Within ML-DFT-r2SCAN, Mg2Al7 [C2/m] is found to have an Im ε_inter at ħω = 1.5 eV of 37.3.
HfZr2Ti2CrSn6 [P-1] was studied in ML-DFT-r2SCAN, where its unscreened plasma energy of the conduction electrons equals 2.31 eV.
SrNiF4 [Cmc21] was studied in ML-r2SCAN+U and HSE06, where its maximum squared thickness-shear coupling factor equals 18.1 %.
Within ML-r2SCAN shifted to the HSE06 gap, Sr6Ge2O [P21/c] is found to have a long-wavelength Δn of 0.110.
ScCu6BiAs2 [P4/nmm] was studied in ML-r2SCAN+rVV10, where its resistivity–mean free path product along the worst axis equals 44.3 ×10⁻¹⁶ Ω m².
Ta4Zn8MoPd3 [P-42m] was studied in ML-DFT-r2SCAN, where its unscreened plasma energy of the conduction electrons equals 3.07 eV.
Within ML-r2SCAN+U, CuMnRuO6 [P-1] is found to have a g(EF) of 0.137 per eV per atom.
Within ML-r2SCAN+rVV10 shifted to the HSE06 gap, S10H10AgF3O5 [P-1] is found to have a direct absorption onset at α = 10 μm⁻¹ of 4.14 eV.